Machine-learning estimates, not calculations

According to estimated r2SCAN+rVV10, the CuAl2(110)/HfRu(110) interface has a work of separation of 3.36 J/m². At the estimated r2SCAN+rVV10 level, Fm-3m NdSe(100) on P-6m2 NbN(10-10) shows a work of separation of 2.09 J/m². At the estimated r2SCAN+rVV10 level, the Rh(111)/TiSi2(021) [Cmcm] interface shows a work of separation of 4.58 J/m². At the estimated r2SCAN+rVV10 level, the Ir(111)/InP(111)A interface (remark: this method failed a lab check: work of separation) shows a work of separation of 3.37 J/m². At the estimated r2SCAN+rVV10 level, R3m NiS(11-20) on I4/mmm MoSi2(101) shows a work of separation of 2.13 J/m². According to estimated r2SCAN+rVV10, the TaO2(100)/Ta3N5(110) interface (remark: this method failed a lab check: work of separation) has a work of separation of 1.56 J/m². At the estimated r2SCAN+rVV10 level, F-43m CdS(100) on Fm-3m SrS(100) shows a work of separation of 0.8 J/m². According to estimated r2SCAN+rVV10, V(110) bonded to Bi2O3(010) (bismite structure) (remark: this method failed a lab check: a work of adhesion's change between two substrates) has a work of separation of 2.23 J/m². According to estimated r2SCAN+rVV10, Ir(111) on Sr-ended SrHfO3(101) (orthorhombic perovskite structure) (remark: this method failed a lab check: a work of adhesion's change between two substrates) has a work of separation of 1.09 J/m². According to estimated r2SCAN+rVV10, the RbGeI3(110)/LaCuOSe(100) interface has a work of separation of 0.33 J/m². At the estimated r2SCAN+rVV10 level, the Ir4Si5(001)/MgS(100) interface (remark: this method failed a lab check: work of separation) shows a work of separation of 0.81 J/m². At the estimated r2SCAN+rVV10 level, Cr(110) on HfSi(210) (FeB structure) (remark: this method has passed no lab check, and failed one on pairs that react) shows a work of separation of 3.67 J/m². At the estimated r2SCAN+rVV10 level, the AlGaN2(010) [wurtzite (10-10)]/Ba2OTe(001) interface shows a work of separation of 1.23 J/m². At the estimated r2SCAN+rVV10 level, P63/mmc BaNiO3(10-10) on C2/m Sc2Si2O7(010) shows a work of separation of 0.66 J/m². At the estimated r2SCAN+rVV10 level, the tetragonal MoO2(100)/BaNiO3(10-10) interface (remark: this method failed a lab check: work of separation) shows a work of separation of 0.52 J/m². According to estimated r2SCAN+rVV10, the RuAl(111)/Hf5Al3N(0001) interface has a work of separation of 5.36 J/m². According to estimated r2SCAN+rVV10, the Pd5B2(100)/PtCoO2(0001) interface has a work of separation of 4.84 J/m². At the estimated r2SCAN+rVV10 level, the PaIr3(110)/RbYS2(10-14) interface (remark: this method failed a lab check: work of separation) shows a work of separation of 1.85 J/m². According to estimated r2SCAN+rVV10, the Li(111)/VTc(111) interface has a work of separation of 2.65 J/m². According to estimated r2SCAN+rVV10, I4/mmm Dy2O2Te(103) on F-43m InP(110) has a work of separation of 0.73 J/m². According to estimated r2SCAN+rVV10, the BeO(10-10)/LaAsTe(001) interface has a work of separation of 0.91 J/m². At the estimated r2SCAN+rVV10 level, the Y2C3(100)/ScSb(100) interface shows a work of separation of 1.55 J/m². According to estimated r2SCAN+rVV10, the ThSe(100)/BaF2(110) interface (remark: this method failed a lab check: work of separation) has a work of separation of 0.8 J/m². According to estimated r2SCAN+rVV10, the Ni3S2(01-12)/Mo3Si(110) interface has a work of separation of 4.56 J/m². At the estimated r2SCAN+rVV10 level, the ScNi2(100)/PrPt2(100) interface shows a work of separation of 3.6 J/m². According to estimated r2SCAN+rVV10, the TcP3(100)/RuAl2(101) interface has a work of separation of 2.75 J/m². At the estimated r2SCAN+rVV10 level, Pm-3m ScAl3(100) on F-43m NiMnSb(110) shows a work of separation of 2.4 J/m². According to estimated r2SCAN+rVV10, Fm-3m Co(111) on Fm-3m Pt(111) has a work of separation of 4.58 J/m². At the estimated r2SCAN+rVV10 level, Ni(111) bonded to W-terminated W2B(001) (CuAl2 structure) (remark: this method has passed no lab check, and failed one on pairs that react) shows a work of separation of 5.45 J/m². According to estimated r2SCAN+rVV10, the NiS(02-21)/Co2FeAl(110) interface has a work of separation of 2.75 J/m². At the estimated r2SCAN+rVV10 level, the ZrGe2(001)/Zn(0001) interface shows a work of separation of 1.48 J/m². At the estimated r2SCAN+rVV10 level, the MoC(10-10)/ScPd3(111) interface shows a work of separation of 3.86 J/m².